Surrogate-model predictions

Calculations on substitutional Be on the Zr sublattice paired with an extra, interstitial N atom in monoclinic ZrO2 with ML-HSE06 yield a binding energy when E_F lies at the conduction band's bottom of -0.34 eV.
With ML-estimated HSE06, we obtain for the first-neighbour pair formed by a single C atom replacing O and a single O interstitial in low quartz (SiO2) a binding energy of the -4 complex of -2.24 eV.
Calculations on fluorine at a phosphorus site next to an extra, interstitial nitrogen atom in ZB InP with ML-estimated HSE06 yield a binding energy (positive if they attract) (between neutral defects) of 1.91 eV.
Calculations on Te(i), q = +6 in GeO2 in P42/mnm (rutile) with estimated HSE06 yield a long-range migration barrier of 2.51 eV.
Calculations on Ta in interstitial configuration in charge state +5 in cuprite Cu2O with ML-r2SCAN yield a long-range migration barrier of 1.29 eV.
With ML-predicted HSE06, we obtain for the 1NN complex of O on the C sublattice with a single K atom replacing C in 4H-SiC (remark: shallow levels aren't counted) a transition level above valence band (-2/-3) of 3.1 eV.
With estimated HSE06, we obtain for a F interstitial beside an Al atom occupying a C site in diamond (remark: shallow levels aren't counted) a ε(-1/-2) referenced to the valence band edge of 3.2 eV.
With estimated DFT-HSE06, we obtain for interstitial vanadium diffusion in zircon-type HfSiO4 (q = +3) a migration barrier of 0.72 eV.